Note: every value here is a machine-learned estimate of the named method's result; none was calculated or measured. Some random noise has been added.

According to estimated r2SCAN, the segregation energy (final minus initial energy as the dopant leaves the semiconductor interior for the best interface site) for the Al/Ge(001) heterointerface hosting W at an interstitial site (remark: an idealized interface) equals about -4.03 eV.
Our estimated r2SCAN estimate of the bulk-to-interface segregation energy for one Ga atom in place of a host Si atom at the junction of Sr5Si3 and SiGe(001) (remark: an idealized interface) is about -1.3 eV.
The entry for an extra Ti atom between lattice sites at the buried interface of V3Ge-covered Si(110) (remark: an idealized interface) records the estimated r2SCAN best-site segregation energy as -2.25 eV.
Question: For a single Zn atom replacing Si at the plane of contact between ScIr and Si(111) (remark: an idealized interface), what is the segregation energy per dopant atom in estimated r2SCAN? Answer: about -1.4 eV.
Q: What is the estimated r2SCAN interface segregation energy (referenced to the dopant inside the semiconductor, negative if the best interface site attracts it) for a substitutional Zn atom sitting between the ErGa3 film and the Ge(001) surface (remark: an idealized interface)? A: -1.3 eV.
With exchange and correlation described by estimated r2SCAN, the interfacial segregation energy (energy at the preferred interface site, taking the semiconductor interior as zero) for an interstitial Cr atom at the interface that Si(001) forms with La5Si3 (remark: an idealized interface) is -1.94 eV.
Modelling BaGe6 (relaxed from COD 4341768) on Si(110) with an interstitial Zr atom at the interface (remark: an idealized interface) with estimated r2SCAN, one finds that the segregation energy per atom (most stable interface position minus a position inside the semiconductor) is -1.0 eV.
The interface segregation energy obtained with estimated r2SCAN for an interface between ZrSi (FeB type) and Si(110) containing the Al-on-Si substitution (remark: an idealized interface) is -0.9 eV.
Property: minimum segregation energy (interface minus semiconductor interior, at the most favourable site); system: P occupying one Si site at the plane of contact between Ti2Pd and Si(110) (remark: an idealized interface); estimated r2SCAN value: -1.7 eV.
Property: segregation energy (negative when the best interface site is more stable than a site inside the semiconductor); system: a single Zr interstitial sitting between the YZn3 film and the Si(110) surface (remark: an idealized interface); estimated r2SCAN value: about -2.5 eV.
For the Cu interstitial at the interface that Ge(111) forms with Pt3Si (remark: an idealized interface), the segregation energy (dopant energy at the best interface site minus that inside the semiconductor) expected from estimated r2SCAN is -2.1 eV.
The interface segregation energy (referenced to the dopant inside the semiconductor, negative if the best interface site attracts it) that estimated r2SCAN assigns to the Si-on-Ge substitution at the interface of Ge(110) with an overlayer of VSi2 (CrSi2 type) (remark: an idealized interface) is 0.2 eV.
Estimated r2SCAN dopant segregation energy (positive if the dopant prefers the semiconductor interior to every interface site) for the V3Si/SiGe(001) heterointerface hosting the B_Si substitutional defect (remark: an idealized interface): -1.5 eV.
The estimated r2SCAN interfacial segregation energy for an interstitial Ti atom in the interfacial region of ZrGe2/SiGe(001) (remark: an idealized interface) is about -1.87 eV.
Method: estimated r2SCAN; property: interface segregation energy (lowest-energy interface site minus semiconductor bulk site); structure: one Zn atom in an interstitial position at the interface of Pd (fcc) on Si(001) (remark: an idealized interface); value: -2.65 eV.
Checked the estimated r2SCAN segregation energy (final minus initial energy as the dopant leaves the semiconductor interior for the best interface site) for the W_i defect at the junction of Lu5Si3 and Si(001) (remark: an idealized interface) and got -3.0 eV.
Here the dopant segregation energy for a substitutional C atom sitting between the Al (fcc) film and the Si(111) surface (remark: an idealized interface) is given by estimated r2SCAN as -0.6 eV.
The estimated r2SCAN functional places the best-site segregation energy for a single B atom replacing Si at the interface of Si(001) with an overlayer of Ta2Si (remark: an idealized interface) at about -1.1 eV.
